Surrogate-model predictions

Calculations on a nearest-neighbor pair of an extra, interstitial carbon atom and substitutional strontium on the indium sublattice in bixbyite In2O3 [Ia-3] with surrogate HSE06 yield a binding energy (positive if they attract) (between neutral defects) of 2.8 eV.
Calculations on Ta on Si's site next to interstitial Cl in silicon with ML-estimated HSE06 yield a neutral-state association energy of 0.99 eV.
With ML-estimated HSE06, we obtain for the Au_C-Mg_Si complex in 3C-SiC [F-43m] an energy lowering upon pairing, Au_C(0) + Mg_Si(-1) → Au_C–Mg_Si(-1) of 2.31 eV.
Calculations on Sr occupying one Ga site adjacent to Ta occupying one Ga site in β-Ga2O3 with estimated HSE06 yield a reaction energy gain for Sr_Ga(-1) + Ta_Ga(0) → Sr_Ga–Ta_Ga(-1) of 0.16 eV.
With ML-HSE06, we obtain for Ca on Hf's site next to Ca on Hf's site in monoclinic HfO2 a binding energy associated with Ca_Hf(-2) + Ca_Hf(0) → Ca_Hf–Ca_Hf(-2) of 0.86 eV.
With ML-estimated HSE06, we obtain for the Sn-on-C substitution immediately neighbouring the Si_C substitutional defect in diamond a pair binding energy (Si_C(0) + Sn_C(0) → Si_C–Sn_C(0)) of -3.18 eV.
Calculations on Cl on O's site next to W on Zr's site in monoclinic ZrO2 [P21/c] with ML-predicted HSE06 yield a binding energy for Cl_O(-1) + W_Zr(-1) + e⁻ → Cl_O–W_Zr(-3) of 1.05 eV.
Calculations on Re on the Ga sublattice as a nearest neighbour of P substituting for Ga in wurtzite GaN [P63mc] with ML-estimated HSE06 yield a binding energy evaluated at the valence band's top of -2.31 eV.